Machine-learning estimates, not calculations

| Compound | Space group | System | Theory | Association energy for (Na(Hf)–Sr(Hf))⁻³ formed from Na(Hf)⁻¹ + Sr(Hf)⁻² (energy released on pairing) [eV] |
|---|---|---|---|---|
| monoclinic hafnium(IV) oxide | P2₁/c | Na-Sr pair (Na(Hf)–Sr(Hf)) | estimated HSE | 0.73 |